Estimates for ideal, clean interfaces

With ML-estimated r2SCAN+rVV10, we obtain for Fd-3m LaRu2(111) on Fddd TiSi2(001) a work of separation of 2.89 J m⁻².

Calculations on a LaSn3(100)/BAs(111)B stack with ML-estimated r2SCAN+rVV10 (remark: this method failed a lab check: work of separation) yield a work of separation of 1.87 J m⁻².